Rough figures, taken from calculations and perturbed at random

approximate HSE gives the fluorine–zirconium complex (F<sub>O</sub>–Zr<sub>Hf</sub>) in monoclinic HfO<sub>2</sub> [P2<sub>1</sub>/c] a complex binding energy (> 0 is attractive) for Fermi energy at mid-gap of 0 eV.
approximate HSE predicts that the aluminum–vacancy complex (Al<sub>Si</sub>–V<sub>C</sub>) in 3C-SiC has a complex binding energy (> 0 is attractive) for Al<sub>Si</sub><sup>-</sup> + V<sub>C</sub><sup>2+</sup> -> (Al<sub>Si</sub>-V<sub>C</sub>)<sup>+</sup> of 1.58 eV.